Machine-learning estimates, not calculations

| compound | space group | system | theory | remark | result |
|---|---|---|---|---|---|
| α-quartz SiO2 | - | Ge_Si-Li_i complex | surrogate HSE06 | shallow levels aren't counted | E(+1/-1) − E_VBM 5.45 eV |
| zinc-blende SiGe | - | S_Si-Na_i pair, an ordered alloy | ML-estimated HSE06 | shallow levels aren't counted | thermodynamic 0/-1 level above the valence band 1.06 eV |
| HfZrO4 | Pc | one Si atom in place of a host O atom adjacent to Na on the Zr sublattice, an ordered alloy | surrogate HSE06 | shallow levels aren't counted | thermodynamic -1/-3 level above the valence band 3.68 eV |
| HfO2 | Pca21 | nearest-neighbour pair of a single N interstitial and one Be atom in place of a host Hf atom | ML-HSE06 | shallow levels aren't counted | thermodynamic -2/-3 level above the valence band 3.37 eV |